Within ML-r²SCAN, Ta3Ti12Al5Fe4Pd12 [P4/mmm] is found to have a plasma frequency of 2.92 eV.